Properties predicted by machine learning (not first-principles results)

Q: What does ML-r2SCAN meta-GGA give for Sr2Zn3Cu2Te4Pd3 [P1]?
A: The Drude plasma frequency is 1.74 eV.

Q: What does ML-r2SCAN meta-GGA give for NbMnAs2 [P1]?
A: The Drude plasma frequency is 1.79 eV.

Q: What does ML-r2SCAN meta-GGA give for Zr2Si2AsTe [P4mm]?
A: The Drude plasma frequency is 3.90 eV.

Task: estimate the ML-r2SCAN meta-GGA result for Hf2AsIn [P21].
Answer: Drude plasma frequency 2.66 eV

Task: estimate the ML-r2SCAN meta-GGA result for ThPd2Ge [Pnma].
Answer: Drude plasma frequency 1.83 eV

Q: What does ML-r2SCAN meta-GGA give for Ni5Mo4Ir15Rh8 [P4/nmm]?
A: The Drude plasma frequency is 4.25 eV.

Q: What does ML-r2SCAN meta-GGA give for CaCuZn11 [C2/m]?
A: The Drude plasma frequency is 6.14 eV.

Task: estimate the ML-r2SCAN meta-GGA result for Y3Ga5Ni3Pd12 [C2/m].
Answer: Drude plasma frequency 3.04 eV

Task: estimate the ML-r2SCAN meta-GGA result for TiVFe4 [F-43m].
Answer: Drude plasma frequency 3.68 eV

Task: estimate the ML-r2SCAN meta-GGA result for Mg4Cu3 [R-3].
Answer: Drude plasma frequency 6.56 eV

Task: estimate the ML-r2SCAN meta-GGA result for PtIn2Ga9 [P4/mmm].
Answer: Drude plasma frequency 7.13 eV

Q: What does ML-r2SCAN meta-GGA give for Pr2Ru3Si6 [Cmcm]?
A: The Drude plasma frequency is 2.55 eV.

Task: estimate the ML-r2SCAN meta-GGA result for SrRu2B2 [I4/mmm].
Answer: Drude plasma frequency 2.51 eV

Task: estimate the ML-r2SCAN meta-GGA result for Co2AuZr4 [R-3m].
Answer: Drude plasma frequency 2.94 eV

Q: What does ML-r2SCAN meta-GGA give for Al3MgSc3 [Cmcm]?
A: The Drude plasma frequency is 2.82 eV.

Task: estimate the ML-r2SCAN meta-GGA result for Ag4Zn2Al5 [P2/m].
Answer: Drude plasma frequency 6.05 eV